Surrogate-model predictions for possibly hypothetical materials

Task: estimate the ML-hybrid DFT (HSE06) result for Ga7O48TcY24 in P1.
Answer: predicted band gap 2.7 eV

Q: What does an ML model of a learned potential give for glassy Si0.69Y0.31O1.27N0.38?
A: The mass density is 3.4 g/cm³.

Task: estimate the ML-hybrid DFT (HSE06) result for Sn on O's site in FeO in P42/mmc (remark: further charges may be stable).
Answer: (1+/0) level relative to the valence band maximum 0.7 eV

Q: What does ML-DFT (r2SCAN) give for InO7Ru2Tl in Pm?
A: The bulk modulus B is 158 GPa.

Q: What does ML-DFT (r2SCAN) give for the Ca9Ge6SeSi2(001) surface in Pnma?
A: The surface energy per unit area is 0.7 J m-2.

Q: What does ML-HSE06 with spin–orbit coupling give for the InGaAs (50% In)/Zn0.75Cd0.25S0.1875Se0.125Te0.6875 interface (substrate: GaSb(110)) (remark: this method failed a lab check)?
A: The band offset CBM(second layer) − CBM(first layer) is 1.0 eV.

Q: What does ML-r²SCAN+rVV10 with HSE06 band edges give for F-43m CdTe(110) on Pbca HfO2(010)?
A: The band offset VBM(film) − VBM(substrate) is 3.1 eV.

Task: estimate the ML-r²SCAN with hybrid band edges result for the Al0.8B0.2O1.6/monolayer MoS2 insulator-semiconductor interface (remark: a learned potential made the glass; this method failed a lab check).
Answer: electron barrier height 2.4 eV

Task: estimate the ML-r²SCAN+rVV10 with HSE06 band edges result for C2/m Al2O3(100) on Pnma BaI2(001).
Answer: band offset VBM(film) − VBM(substrate) -2.2 eV

Q: What does ML-DFT (r2SCAN) give for the Cu2Ga(10-12) surface in P63/mmc?
A: The surface energy per unit area is 1.2 J m-2.

Task: estimate the ML-DFT (r2SCAN) result for Ir and Ag on each other's sites in AgIr3 in Pm-3m (charge: 0).
Answer: swap energy ΔE_swap for two nearby atoms 0.1 eV

Task: estimate the ML-r²SCAN+rVV10 with HSE06 band edges result for Mo(110) on ZrO2-ended BaZrO3(001) (cubic perovskite structure).
Answer: electron injection barrier 1.1 eV